Estimates, from a fitted model

# ML-estimated forbidden gap [eV]; ML-estimated high-frequency dielectric constant; ML-estimated thermal conductivity [W/(m K)]; ML-estimated formation enthalpy [eV per atom]; ML-estimated atomic volume [Å³]
YbPSe4: 1.5 6.7 1.50 -0.90 26
Ti0.4Sn0.6O2: 3.4 4.72 15.6 -2.47 11.3
Na2HgSiS4: 2.8 4.52 0.79 -0.94 23
Si0.03Ge1.97Bi2Te2Se3: 0.48 25.1 0.54 -0.31 28
Si0.96Ge0.04C: 2.8 6.6 165 -0.35 10.5
CeAgS2: 1.7 6.9 1.06 -1.61 23
Gd0.25Er0.75Ni0.96Sb: 0.19 16.0 2.65 -0.95 21
CdN (Pbca): 0.9 9.6 7.2 0.38 14.6
Bi2Te0.07Se2.93: 0.39 22.6 1.00 -0.28 28
RbAg7O4: 1.5 5.7 0.93 -0.33 18.2
Tm(NaTe)3: 2.0 5.5 1.07 -1.25 31
CsCeGeSe4: 2.2 4.88 0.74 -1.39 32
B3BrS4 (C2/c): 3.2 4.38 5.1 -0.52 21
PbS0.96O0.04: 0.47 17.3 1.85 -0.52 26
Al0.21In0.79P: 1.9 8.8 11.8 -0.43 24
HAlW2O7.2S0.8: 3.5 3.51 2.57 -2.13 14.8
Sr2SmInTe5: 1.4 7.6 0.64 -1.43 34
NaSrAs3O9: 4.8 2.84 1.95 -1.93 13.8
Zn0.257Hg0.75Te0.945Sb0.049 (F-43m, No. 216): 0.33 12.1 0.79 -0.23 32
Na1.6H0.4O: 3.6 2.40 4.69 -1.48 13.2
NdPrS3: 2.2 7.1 1.44 -2.36 24
Pr3CBr4.94Cl0.06: 0.9 6.1 0.84 -1.86 30
Cu2GeTeBr6: 2.0 5.1 0.82 -0.57 28
Gd2SCl4: 4.5 4.10 1.00 -2.57 24
Li2Tl6Sn3Se10: 1.2 8.9 0.376 -0.56 28
Cs2NaPrSbBr9: 2.8 3.43 0.242 -1.65 37
Cu2EuO6P: 2.5 4.10 3.40 -2.19 11.8
Ag0.65Bi0.45Br1.98F0.02: 2.3 5.3 0.227 -0.65 30
PbTe0.5Se0.35Ti0.0045Ge0.1455: 0.38 22.4 0.500 -0.33 31
Bi0.9In0.1TeBr: 0.75 11.0 0.50 -0.46 34
AsOsSe: 1.0 16.1 10.8 -0.36 17.5
Al0.64In0.1248C0.0052Ga0.23N: 4.2 4.54 11.8 -1.20 11.2